| Formula | Space group | Functional | Remark | Estimated SOC-corrected minimum direct gap [eV] |
|---|---|---|---|---|
| triclinic Na2B4O7 | P-1, #2 | ML-DFT-r2SCAN | - | 5.77 |
| monoclinic TiAg2SrF8 | P2/m, #10 | ML-DFT-HSE06 | - | 3.32 |
| monoclinic RhTlBr6 | C2/c, #15 | ML-DFT-HSE06 | - | 2.03 |
| trigonal IrGa3Mg2O8 | P31c, #159 | ML-DFT-HSE06 | - | 2.48 |
| monoclinic BiPbCl7 | P2_1, #4 | ML-DFT-HSE06 | - | 2.22 |
| monoclinic C10H2I2Ni2S2 | P2_1/c, #14 | ML-r²SCAN+rVV10 | - | 0.79 |
| monoclinic Ta2CaSr3O9 | P2_1/c, #14 | ML-DFT-HSE06 | - | 5.39 |
| K2Ba2Nb2Sn3O14 | Pna21 | ML-DFT-r2SCAN | - | 2.88 |
| orthorhombic CuIn3GeTe2S | Pmm2, #25 | ML-DFT-HSE06 | - | 0.45 |
| monoclinic Sn6Tl9Pa3SrTe20 | C2/m, #12 | ML-DFT-HSE06 | - | 1.14 |
| trigonal SrBa3Ge2O8 | P-3m1, #164 | ML-DFT-r2SCAN | - | 4.82 |
| monoclinic Rb2Sb2TeS3 | C2/c, #15 | ML-r²SCAN+rVV10 | - | 1.43 |
| monoclinic ScBi2YO6 | P2_1/c, #14 | ML-DFT-HSE06 | - | 3.60 |
| monoclinic In4Sb2Te2Se6S | Cc, #9 | ML-r²SCAN+rVV10 | - | 1.20 |
| triclinic Bi2B8O15 | P-1, #2 | ML-DFT-r2SCAN | - | 4.33 |
| triclinic RbScI4O12 | P-1, #2 | ML-DFT-HSE06 | - | 4.89 |
| Pr3Cu3Sb4 | I-43d | ML-DFT-HSE06 | 4f levels left out | 0.50 |
| MgInPS | R3m | ML-GW (G₀W₀@r²SCAN) | - | 2.48 |
| tetragonal BiOF | I-4, #82 | ML-DFT-r2SCAN | - | 3.48 |
| K2Gd2SnSe6 | C2/m | ML-DFT-HSE06 | - | 1.68 |
| monoclinic K3Sb2N3O9F6 | C2/c, #15 | ML-DFT-HSE06 | - | 4.83 |
| K4UO2(VO4)2 | P42/nmc | ML-DFT-r2SCAN | - | 2.27 |
| rhombohedral Cu3Al2NaSb2Te10 | R-3, #148 | ML-DFT-HSE06 | - | 0.76 |
| triclinic MoLaSbO6 | P-1, #2 | ML-DFT-r2SCAN | - | 2.57 |